compound & space group & method & remark & result \\
\hline
Cu1 Pt7 Rh2 Sr2 & P2 & ML-r2SCAN meta-GGA & - & largest atomic moment 0.366 μB \\
amorphous As47Ga22S31 & - & ML-r²SCAN+rVV10 & a learned potential made the glass & mean bond length 2.394 Å \\